Source of all values: a machine-learned model estimating the named method's output, not calculations or measurements. Some random noise has been added.

The minimum segregation energy (interface minus semiconductor interior, at the most favourable site) for one P atom in place of a host Ge atom at the junction of MoSi₂ and Ge(110) (remark: an idealized interface), according to ML-predicted r2SCAN, is -1.1 eV.
ML-predicted r2SCAN | the HfO₂/Si₃Ge(001) interface with Pd at an interstitial site (remark: an idealized interface; a learned potential made the glass) | segregation energy | -0.8 eV
In the ML-predicted r2SCAN description of B substituting for Si at the Si(111) face beneath a layer of Zr₅Si₃ (remark: an idealized interface), the best-site segregation energy (interface minus semiconductor interior) is about -0.9 eV.
According to ML-predicted r2SCAN, the segregation energy for a single Ru interstitial placed at the Al₂O₃-on-Si(100) interface (remark: an idealized interface; a learned potential made the glass) equals -0.04 eV.
The predicted segregation energy (best interface site versus semiconductor bulk, negative values favour pile-up) for As on a host lattice site at the interface of Ge(100) with an overlayer of Y (hcp) (remark: an idealized interface), using ML-predicted r2SCAN, is -1.64 eV.
